ML-r2SCAN predicts that La3Pd on amorphous HfO2 (remark: a learned potential made the glass) has a unrelaxed work of separation of 3.15 J/m².
ML-r2SCAN predicts that U3Rh3Zn8 in Immm has a plasma energy in r2SCAN of 2.26 eV.
ML-r2SCAN+rVV10 with HSE06 band edges gives the tetragonal HfO2(001)/trigonal BaMg2Bi2(0001) heterojunction, lattice match 2 a valence offset (film less substrate) of -5.26 eV.
ML-r2SCAN predicts that tetragonal SrLaGa3Fe9Ir3 in P-4m2, tetragonal has a plasma frequency of 2.81 eV.
ML-HSE06 gives Be2GeTe4 in P-42c an estimated band gap of 0.51 eV.
ML-r2SCAN+rVV10 predicts that amorphous Mg74Se26 oxide (remark: a learned potential made the glass) has a Young's modulus of 97 GPa.
ML-r2SCAN gives tetragonal Zr3W4N12 in P4/nbm, tetragonal a static dielectric constant of 32.8.
ML-r2SCAN predicts that amorphous C74Pd14N8P4 (remark: a learned potential made the glass; the modulus is about 15% above a fully relaxed glass's) has a Young's modulus of 137 GPa.